Estimates, from a fitted model

# ML-estimated c lattice parameter [Å]; ML-estimated melting point [K]; ML-estimated highest phonon frequency [cm^-1]; ML-estimated polycrystalline Young's modulus [GPa]
La<sub>0.52</sub>Ce<sub>0.48</sub>Co<sub>2</sub>P<sub>2</sub> [I4/mmm, #139] | 12.21 1700 393 210
K3Sc2Cl9 [P63/mmc] | 14.15 900 352 26.8
Sn<sub>0.9</sub>Os<sub>0.1</sub> [I4<sub>1</sub>/amd, #141] | 8.79 750 180 77
SrFe1.3Co0.7As2 [I4/mmm] | 12.55 1500 276 93
Co3SnGaSSe [R-3m] | 13.88 1200 395 158
Na<sub>3</sub>YO<sub>3</sub> [P6<sub>3</sub>/m, #176] | 6.90 1500 527 97
CaAl2P2 [P63/mmc] | 15.90 1800 440 114
HgN<sub>4</sub>H<sub>8</sub>I<sub>4</sub> [P-42<sub>1</sub>c, #114] | 8.09 430 2730 13.9
Na<sub>2</sub>Ni<sub>3</sub>Cl<sub>8</sub> [R-3m, #166] | 20.59 860 349 28.4
Ti<sub>2</sub>PdNiSb<sub>2</sub> [R3m, #160] | 10.25 1500 263 135
V2Al2Co [P63/mmc] | 8.51 1600 420 227
As<sub>2</sub>Co<sub>2</sub>Dy [I4/mmm, #139] | 9.79 1700 295 161
CsNiC2 [P42/mmc] | 8.83 1100 1875 36.3
Ba<sub>7</sub>F<sub>12</sub>I<sub>2</sub> [P-6, #174] | 5.55 1400 327 55
Na2Tm [I4/mcm] | 10.29 630 160 13.7
As<sub>4</sub>C<sub>4</sub>CdO<sub>4</sub>Zn [I-4, #82] | 8.77 750 1584 25.7